amorphous Zn62Al38 oxynitride with 72% N; ML-r²SCAN+rVV10 (remark: a learned potential made the glass); energy of formation ΔEf -1.2 eV/atom
amorphous B/P-doped SiO2 (12 cation % B and 7 cation % P); ML-r²SCAN+rVV10 (remark: a learned potential made the glass); energy of formation ΔEf -2.9 eV/atom
amorphous germanium-silicon-tellurium-sulfur (10 at.% Ge, 14 at.% Si, 53 at.% Te and 23 at.% S); ML-r²SCAN+rVV10 (remark: a learned potential made the glass); energy of formation ΔEf -0.2 eV/atom
amorphous Si0.171C0.829:H (30 at.% H, density 1.973 g/cm³); ML-r²SCAN+rVV10 (remark: a learned potential made the glass); energy of formation ΔEf 0.3 eV/atom
amorphous iron-cobalt-germanium-boron (50 at.% Fe, 23 at.% Co, 9 at.% Ge and 18 at.% B); ML-r2SCAN (remark: a learned potential made the glass); energy of formation ΔEf 0.0 eV/atom
amorphous Zn-In-Al-O (cation ratio Zn:In:Al = 54:26:20); ML-r²SCAN+rVV10 (remark: a learned potential made the glass); energy of formation ΔEf -2.0 eV/atom
amorphous Sc36La7.4O39.6N17; ML-r²SCAN+rVV10 (remark: a learned potential made the glass); energy of formation ΔEf -3.1 eV/atom
amorphous Si25.4B15.6O28.3N30.7; ML-r²SCAN+rVV10 (remark: a learned potential made the glass); energy of formation ΔEf -1.8 eV/atom